ML estimates for known or invented materials (not simulated directly).

Calculations on Pnma IrSi(101) on Ibam SiS2(110) with ML-r2SCAN+rVV10 with HSE06 band edges (remark: this method failed a lab check) yield an electron barrier of 1.3 eV.
With ML-DFT-r2SCAN, we obtain for Hg in Ir at 500 K a free energy of segregation to grain boundaries of -1.0 eV.
With ML-DFT-r2SCAN, we obtain for hexagonal Y3Th3Pd2Zn (#189) a bulk modulus of 68 GPa.
Calculations on Hg0.3125Zn0.6875Se0.375Te0.625/In0.5Al0.5As on InP(001) with ML-HSE06+SOC (remark: this method failed a lab check) yield a hole barrier from the first layer into the second of 0.3 eV.
With ML-DFT-r2SCAN, we obtain for the orthorhombic ZnTa2O5(110) surface (#63) (from the bulk band edges) an ionization potential of 3.9 eV.
With ML-DFT-HSE06, we obtain for nitrogen on the sulfur site (N_S) in monoclinic SrSn3S4 (#6) (remark: further charges may be stable) a transition level above valence band (0/-1) of 0.0 eV.
Calculations on Zn15SnTa8N24 (P1) with ML-DFT-r2SCAN yield an electronic permittivity by r2SCAN of 6.7.
With ML-r2SCAN+rVV10 with HSE06 band edges, we obtain for Ru(0001) on top of Si-terminated X1 oxyorthosilicate-structured La2SiO5(010) an electron barrier of 2.3 eV.
Calculations on AuTl on a ZrO2 substrate with ML-DFT-r2SCAN (remark: a learned potential made the glass; this method failed a lab check) yield an effective work function of 4.1 eV.
Calculations on monoclinic LiTl2Pt6S9 (#12) with ML-r2SCAN+rVV10 yield an estimated band gap of 0.6 eV.
With ML-DFT-r2SCAN, we obtain for W3Cd on a ZrO2 substrate (remark: a learned potential made the glass) a unrelaxed work of separation of 1.4 J/m².
Calculations on the cubic AsCeCl6(100) surface (#225) with ML-DFT-r2SCAN yield a surface energy of 0.1 J/m².
With ML-DFT-r2SCAN, we obtain for tetragonal La2Ir4GaMo3 (#115) a formation energy of -0.5 eV per atom.
Calculations on amorphous Si48Ca48Ti4 oxynitride with 10% N with ML-DFT-r2SCAN (remark: a learned potential made the glass) yield an estimated gap with tail states of 3.2 eV.
Calculations on a-Al–Y–Si–O (19.7 at.% Al, 12 at.% Y, 6.9 at.% Si and 61.4 at.% O) with ML-DFT-r2SCAN (remark: a learned potential made the glass) yield an estimated gap with tail states of 4.4 eV.
With ML-DFT-r2SCAN, we obtain for W as a dilute alloying solute in tetragonal silicon (#141) a heat of solution from its element of 1.6 eV.
Calculations on a Td-WTe2 contact to α-In2Se3 monolayer (octahedral In down) with ML-r2SCAN+rVV10 yield a unrelaxed work of separation of 0.3 J/m².
Calculations on hexagonal La(SnO3)F (#189) with ML-DFT-r2SCAN (remark: without LO-TO splitting) yield a highest zone-center phonon frequency of 678 cm⁻¹.
Calculations on the (0001) surface of Re3Mn (P63/mmc) with ML-RPBE yield an adsorption energy of O by RPBE of -1.0 eV.
Calculations on Pb(111) on top of MoN-terminated δ-MoN-structured MoN(11−20) with ML-r2SCAN+rVV10 (remark: this method failed a lab check) yield a work of separation of 1.7 J/m².
Calculations on the In0.8125Al0.1875As/In0.0625Al0.625Ga0.3125As0.4375Sb0.5625 interface, pseudomorphic on InP(001) with ML-HSE06+SOC (remark: this method failed a lab check) yield an electron barrier from the first layer into the second of 1.0 eV.
With ML-DFT-r2SCAN, we obtain for the (11-2) surface of Ti5Co2 (C2/c) a work function of 4.1 eV.
With ML-DFT-r2SCAN, we obtain for monoclinic Lu5Po3Se2O15F5 (#4) an estimated band gap of 3.6 eV.
With ML-r2SCAN+rVV10 with HSE06 band edges, we obtain for the Ca3Ti2O7(100) [Cmc21]/Si(100) [Fd-3m] interface, lattice match 4 a valence offset (film less substrate) of -3.4 eV.